Machine-learning estimates, not calculations

[ML-estimated r2SCAN+rVV10] tetragonal MnIr(112) grown on tetragonal CuAl2(101): work of separation (WoS) = 3.87 J/m2